Surrogate-model predictions

A molybdenum-on-zinc substitution complexed with a hafnium-on-zinc substitution (MoZn–HfZn) in cubic zinc sulfide was studied in ML-estimated hybrid DFT (HSE06) (remark: shallow levels aren't counted), where its transition level above valence band (+4/+3) equals 0.17 eV.
Within estimated hybrid DFT (HSE06), W on Hf's site next to interstitial Cu in monoclinic HfO2 in P21/c (remark: shallow levels aren't counted) is found to have a transition level above valence band (+3/+2) of 2.59 eV.
A scandium-on-silicon substitution complexed with a rhenium-on-silicon substitution (ScSi–ReSi) in sinoite (disilicon dinitride oxide) was studied in surrogate hybrid DFT (HSE06), where its binding energy (positive if they attract) (between neutral defects) equals 3.11 eV.
Within estimated hybrid DFT (HSE06), Ca on Al's site next to interstitial Cl in alpha-Al2O3 in R-3c is found to have a binding energy (positive if they attract) (Ca_Al(+1) + Cl_i(+2) → Ca_Al–Cl_i(+3)) of 0.42 eV.